# Properties predicted by machine learning (not first-principles results)

compound & space group & functional & electronic zero-frequency reflectivity R(0) \\
\hline
Ca$_2$ZnBiSb & Cmc2$_1$ & ML-r²SCAN and r²SCAN+rVV10 & 0.318 \\
Ca$_2$ZnBiAs & Pmc2$_1$ & ML-r²SCAN and r²SCAN+rVV10 & 0.311 \\
FrTlF$_3$ & Fm$\bar{3}$m & ML-HSE06 & 0.0607 \\
TlYSe$_2$ & R$\bar{3}$m & ML-HSE06 & 0.208 \\
Sr$_3$La$_6$HoRuO$_{15}$ & P$\bar{1}$ & ML-r²SCAN+U and HSE06 & 0.113 \\
CaNd$_2$FeO$_6$ & P$\bar{1}$ & ML-HSE06 & 0.135 \\
NaGa(NH$_2$)$_4$ & P2$_1$/c & ML-r²SCAN and r²SCAN+rVV10 & 0.0541 \\
Na$_{10}$Sc$_3$Co$_{10}$O$_{32}$ & P1 & ML-HSE06 & 0.154 \\